Predictions of a model fitted to DFT for materials that may not exist

Ga2AsP(100) [zincblende (110)]/Mg2Sn(111) interface by ML-r2SCAN+rVV10 with HSE06 band edges → valence band step from the substrate to the film -0.78 eV
ThOSe(001)/cubic CdS(110) interface by ML-r2SCAN+rVV10 with HSE06 band edges → valence band step from the substrate to the film 0.32 eV